ML estimates for real and hypothetical materials.

With ML-r2SCAN, we obtain for CoTe2Ir4O10 (No. 31) (remark: without LO-TO splitting) a maximum zone-center phonon frequency (no LO-TO splitting) of 731 cm-1.